ML-r2SCAN+rVV10 and r2SCAN predicts that AsOF (space group Cc) has an elastic stiffness constant C11 of 38 GPa.
ML-DFT (r2SCAN) gives Ba2Ga3Ge (space group Cm) an elastic stiffness constant C11 of 83 GPa.
ML-DFT (r2SCAN) gives Ca2Pt3FSn4 (space group P21212) an elastic stiffness constant C11 of 109 GPa.
ML-DFT (r2SCAN) predicts that Na2Au3Ge (space group R-3m) has an elastic stiffness constant C11 of 101 GPa.
ML-DFT (r2SCAN) gives TaRh2 (space group Pnma) an elastic stiffness constant C11 of 373 GPa.
ML-r2SCAN+U predicts that Mn2ZrTaO8 (space group Cmmm) has an elastic stiffness constant C11 of 458 GPa.
ML-DFT (r2SCAN) predicts that Ba5SrGa4 (space group C2/m) has an elastic stiffness constant C11 of 27 GPa.
ML-DFT (r2SCAN) predicts that Sr2Mg3In4Pt (space group P-4m2) has an elastic stiffness constant C11 of 64 GPa.
ML-DFT (r2SCAN) gives HfZnGa (space group P63mc) an elastic stiffness constant C11 of 240 GPa.
ML-DFT (r2SCAN) predicts that Fe2CrOs3 (space group P4/mmm) has an elastic stiffness constant C11 of 455 GPa.
ML-r2SCAN+rVV10 predicts that La3SnSb2 (space group Immm) has an elastic stiffness constant C11 of 103 GPa.
ML-DFT (r2SCAN) predicts that La7Pt3 (space group P63mc) has an elastic stiffness constant C11 of 67 GPa.